# Estimates from a network trained on simulations for known or invented materials (not first-principles results)

Within ML-r²SCAN+rVV10, Na3La (C2, no. 5) is found to have a shear modulus of elasticity of 5.4 GPa.

Within ML-r2SCAN, Mg2Ni12P7 (P-6, no. 174) is found to have a plasma energy of 2.40 eV.

SmPt4B (P6/mmm, no. 191) was studied in ML-r2SCAN, where its shear modulus of elasticity equals 72 GPa.

Within ML-r²SCAN+rVV10, BeGa4P4Se (R3m, no. 160) is found to have a shear modulus of elasticity of 57 GPa.